Predictions of a model fitted to DFT for possibly hypothetical materials

S2 Sr3 Te1 in Immm by ML-r2SCAN + spin-orbit coupling -> SOC-induced valence-band spin splitting 0.00 meV
Am1 F7 H3 N1 O6 in P2₁/c by ML-r2SCAN + spin-orbit coupling -> SOC-induced valence-band spin splitting 0.00 meV
Ag2 Ge8 H8 N6 O11 Zn1 in P1̄ by ML-r2SCAN + spin-orbit coupling -> SOC-induced valence-band spin splitting 0.00 meV
Nb2 O4 Sr1 in Pbcm by ML-r2SCAN + spin-orbit coupling -> SOC-induced valence-band spin splitting 0.00 meV
MoO2(SO3) in P21 by ML-r2SCAN + spin-orbit coupling -> SOC-induced valence-band spin splitting 0.08 meV
ordered AlSe₀.₅S₀.₅ in R3m by ML-r2SCAN + spin-orbit coupling -> SOC-induced valence-band spin splitting 0.00 meV
Br2 Ge10 H6 in Pnma by ML-r2SCAN + spin-orbit coupling -> SOC-induced valence-band spin splitting 0.00 meV
CaSnCl4 in C2/m by ML-r2SCAN + spin-orbit coupling -> SOC-induced valence-band spin splitting 0.00 meV
Ge1 S3 Se1 Zr1 in Cmc2₁ by ML-r2SCAN + spin-orbit coupling -> SOC-induced valence-band spin splitting 3.86 meV
C₉H₁₅NO₃ in P2₁ by ML-r2SCAN + spin-orbit coupling -> SOC-induced valence-band spin splitting 0.01 meV
F4 Pt1 Rb1 in C2/c by ML-r2SCAN + spin-orbit coupling -> SOC-induced valence-band spin splitting 0.00 meV
I6 Li2 Zr1 in R3̄ by ML-r2SCAN + spin-orbit coupling -> SOC-induced valence-band spin splitting 0.00 meV